Every entry in this file is a machine-learned estimate of what the listed functional would return, not a calculated or measured result. Some random noise has been added.

As for one Pt atom in an interstitial position trapped by a cluster of three Sb substituted next to a vacancy in silicon (remark: all defects neutral), the incremental interstitial binding energy with ML-estimated HSE06 comes out at 2.61 eV.
For the Ti interstitial attached to a vacancy with three Zn on neighbouring lattice sites in germanium, the ML-estimated HSE06 interstitial detachment energy (cost of moving the added interstitial far from the cluster, all species neutral) is 2.20 eV.
Turning to the Si-on-Ca substitution paired with Ba at a site normally held by Ca at nearest-neighbour distance in fluorite CaF2, the ML-estimated HSE06 neutral-state binding energy amounts to 1.7 eV.
ML-estimated r2SCAN predicts the interface segregation energy for Te occupying one Si site at the boundary between Si(111) and a film of ReSi (remark: an idealized interface) to be about -1.4 eV.
The ML-estimated HSE06 number for the stepwise interstitial binding energy of a cluster of two B substituted next to a vacancy in germanium after capturing an interstitial vanadium atom (remark: all defects neutral) is 4.3 eV.
For substitutional H on the Mo site next to one Ni atom adsorbed on the sheet in monolayer MoTe2, the ML-estimated HSE06 neutral-pair binding energy (positive when the pair is more stable than its separate neutral parts) is 2.5 eV.
